Machine-learning estimates, not calculations

Q: What does ML-r2SCAN+rVV10 give for cubic YPd3(110) on cubic AlAs(110) (remark: this method failed a lab check: work of separation)?
A: The W_sep is 2.36 J/m^2.

Task: estimate the ML-r2SCAN+rVV10 result for Pm-3m YbHg(110) on P-3m1 ZrTe2(0001).
Answer: W_sep 1.21 J/m^2

Task: estimate the ML-r2SCAN+rVV10 result for cubic PtAl(111) on cubic BAs(111)B (remark: this method failed a lab check: work of separation).
Answer: W_sep 2.89 J/m^2

Task: estimate the ML-r2SCAN+rVV10 result for Pm-3m TiTc(110) on Fm-3m MgO(100) (remark: this method failed a lab check: work of separation).
Answer: W_sep 0.87 J/m^2

Q: What does ML-r2SCAN+rVV10 give for hexagonal Tm(0001) on corundum-type Cr2O3(01-12) (remark: this method failed a lab check: work of separation)?
A: The W_sep is 3.47 J/m^2.

Q: What does ML-r2SCAN+rVV10 give for layered hexagonal MgMoN2(10-10) on cubic GaAs(110)?
A: The W_sep is 1.1 J/m^2.

Task: estimate the ML-r2SCAN+rVV10 result for rhombohedral InSe(0001) on trigonal MgBr2(0001).
Answer: W_sep 0.23 J/m^2

Task: estimate the ML-r2SCAN+rVV10 result for rhombohedral PdCoO2(0001) on B2 PrHg(110).
Answer: W_sep 4.3 J/m^2

Q: What does ML-r2SCAN+rVV10 give for orthorhombic Cr3C2(001) on orthorhombic PtSi(011)?
A: The W_sep is 3.44 J/m^2.

Task: estimate the ML-r2SCAN+rVV10 result for full-Heusler Co2MnGe(100) on A15 Cr3Si(100).
Answer: W_sep 4.9 J/m^2

Task: estimate the ML-r2SCAN+rVV10 result for Im-3m Mo(110) on I-42d AgInTe2(110) (remark: this method failed a lab check: work of separation).
Answer: W_sep 2.09 J/m^2

Task: estimate the ML-r2SCAN+rVV10 result for orthorhombic TcP3(100) on monoclinic Sr2B2O5(100).
Answer: W_sep 0.57 J/m^2

Q: What does ML-r2SCAN+rVV10 give for tetragonal SrS2(112) on orthorhombic LaInO3(100)?
A: The W_sep is 1.41 J/m^2.

Q: What does ML-r2SCAN+rVV10 give for cubic ScPd3(111) on hexagonal WC(11-20)?
A: The W_sep is 4.16 J/m^2.

Task: estimate the ML-r2SCAN+rVV10 result for tetragonal Ni3P(101) on cubic LaCd(110).
Answer: W_sep 3.02 J/m^2

Q: What does ML-r2SCAN+rVV10 give for orthorhombic Cr3C2(001) on cubic GaAs(100) (remark: this method failed a lab check: work of separation)?
A: The W_sep is 2.68 J/m^2.